Surrogate-model predictions for materials that may not exist

When Eu on In's site in In4SbP3 (F-43m) is calculated with ML-r²SCAN+rVV10 with HSE06 band edges (remark: further charges may be stable), the (+/0) thermodynamic transition level above the valence band edge is 0.08 eV. We ran ML-r²SCAN with hybrid band edges on the amorphous Ba0.7P0.3O1.15–GaN interface (remark: a learned potential made the glass; this method failed a lab check) and found that its conduction-band edge of Ba0.7P0.3O1.15 above that of GaN is 1.67 eV. When β-Al1.25In0.25Ga0.5O3/β-AlIn0.25Ga0.75O3 on β-AlGaO3(−201) is calculated with an ML model of a dielectric-dependent hybrid + SOC (remark: this method failed a lab check), the conduction-band edge of β-AlIn0.25Ga0.75O3 above that of β-Al1.25In0.25Ga0.5O3 is -0.14 eV. We ran ML-r²SCAN on C10H8N2O4 (C2/c) and found that its low-frequency dielectric constant is 4.32. We ran ML-HSE on a Cl(O) center in AlPO4 (P3_121) (remark: further charges may be stable) and found that its (+/0) thermodynamic transition level above the valence band edge is 4.90 eV. We ran ML-r²SCAN and r²SCAN+rVV10 on ordered CaSe0.75S0.25 (R-3m) and found that its ε_inf is 4.95. We ran ML-HSE on an I(Se) center in GeSe2 (P2/m) (remark: further charges may be stable) and found that its (+/0) thermodynamic transition level above the valence band edge is 1.15 eV. We ran ML-r²SCAN on Zn2NF (I-42d) and found that its ΔH_f is -0.97 eV per atom. We ran ML-r²SCAN+rVV10 on TlCuPaTe4 (P2_1/m) and found that its ΔH_f is -0.58 eV per atom. When Mn5Al8Ga3Fe6Sn3 (I4/mmm) is calculated with ML-r²SCAN, the bare plasma frequency ω_pl is 2.92 eV. We ran ML-r²SCAN+rVV10 on C23H15NO (P-1) and found that its predicted bandgap energy is 2.12 eV. When Rh hopping between interstitial positions in SrRhV2O8 (Pc) (ion charge: 2, path: the easiest) is calculated with ML-r²SCAN on a learned potential's paths, the activation barrier for hopping is 0.88 eV.